Learned estimates of DFT results for materials that may not exist.

Calculations on Fe on Zn's site in Cu2ZnPbS4 (I-4) with ML-DD-RSH-CAM (remark: further charges may be stable) yield a charge-state transition level (+1/0) referenced to the VBM of 0.71 eV.